Estimates, from a fitted model

Table. ML-estimated elastic constant C13 [GPa].
SbGa₂: 37.3
Ge₂Ni₂Y: 96
MgY₂MnO₆: 102
SiSnO₄: 98
Gd2Hg (I4/mcm): 38.9
Cr₂Si₃: 85
TiP₂: 72
W₅PB₂ (No. 140): 252
AgYF₄: 63
AlAsS₄: 18.9
YbMn₃B₂: 47.7
Mg0.96Bi0.04O2Tl2: 22.8
FeHF: 53
Nd₀.₁Y₀.₉: 22.4
PdGe₂: 81
LiLaS2: 33.1